Q: What does ML-DFT-r2SCAN give for Sr₂AlI₆ [P4₂/nnm, tetragonal]?
A: The optical dielectric constant calculated with r2SCAN is 3.97.

Q: What does ML-DFT-r2SCAN give for CaAl₃GeN₅ [Pmn2₁, orthorhombic]?
A: The optical dielectric constant calculated with r2SCAN is 4.58.

Task: estimate the ML-DFT-HSE06 result for Si₈Te₈S₇O [Pmmn, orthorhombic].
Answer: optical dielectric constant 4.87

Q: What does ML-DFT-HSE06 give for Ca2Nb5I3O9 [I-4]?
A: The optical dielectric constant is 6.44.

Task: estimate the ML-DFT-r2SCAN result for Sr4Y9TcGe3H9O30 [P-1].
Answer: optical dielectric constant calculated with r2SCAN 3.65

Task: estimate the ML-DFT-r2SCAN result for Ba₂Ca₂Mg₂V₉N₁₉ [P1̄, triclinic].
Answer: optical dielectric constant 7.22

Q: What does ML-DFT-r2SCAN give for Cs₃Sc(As₂)₄ [I4̄2m, tetragonal]?
A: The optical dielectric constant is 5.76.

Q: What does ML-DFT-r2SCAN give for Sr₂GaNbO₆ [Fm3̄m, cubic]?
A: The optical dielectric constant is 4.41.